Machine-learning estimates, not calculations

According to estimated r2SCAN, the -2 state of W substituting Ga and migrating via a Ga vacancy in β-Ga2O3 has an activation energy for migration of 2.84 eV.
At the estimated r2SCAN level, the +2 state of interstitially diffusing Mn in SiC (P63mc) (4H) shows a migration energy of 2.91 eV.
According to ML-r2SCAN, the 0 state of Si-site C with an adjacent Si vacancy in silicon has a migration enthalpy of 2.67 eV.
According to ML-estimated HSE06, Ba at a W site next to a Sr_W substitution in bulk 2H-WS2 (remark: shallow levels aren't counted) has a transition level above valence band (0/-1) of 0.87 eV.
At the ML-predicted r2SCAN level, Sn on interstitial sites in the 0 charge state in zircon, ZrSiO4 shows a migration energy of 0.42 eV.
According to surrogate HSE06, migration of the vanadium interstitial in zirconia (P42/nmc, tetragonal) (tetragonal, 5+ charge state) has a migration barrier of 2.17 eV.
At the estimated HSE06 level, an interstitial Co atom in the first coordination shell of substitutional O on the N site in wurtzite AlN shows a binding energy associated with O_N(-1) + Co_i(-1) → O_N–Co_i(-2) of 0.9 eV.
At the ML-HSE06 level, a single S atom replacing O in the first coordination shell of H at an interstitial site in rhombohedral LaAlO3 (remark: shallow levels aren't counted) shows a ε(+3/+1) above the valence band maximum of 1.4 eV.
According to ML-r2SCAN, the +1 state of mobile interstitial Pt in La2O3 (P-3m1) (hexagonal) has a migration enthalpy of 1.16 eV.
According to ML-predicted HSE06, the Br_N-C_N complex in β-Si3N4 has a binding energy associated with Br_N(+2) + C_N(0) → Br_N–C_N(+2) of 0.17 eV.
According to estimated HSE06, Ta on the Si site paired with a K atom at an interstitial site in zircon-type HfSiO4 (remark: shallow levels aren't counted) has a 0/-2 charge-state transition energy above the VBM of 6.23 eV.
According to ML-HSE06, a complex of substitutional yttrium on the zirconium sublattice and a vacant hafnium site in HfZrO4 (Pc) (an ordered alloy) has a E_B (neutral) of 0.95 eV.